Output of a DFT surrogate (not first-principles results)

1. film of WB on Si(111): ML-r²SCAN with HSE06 band edges (remark: this method failed a lab check) electron barrier 0.59 eV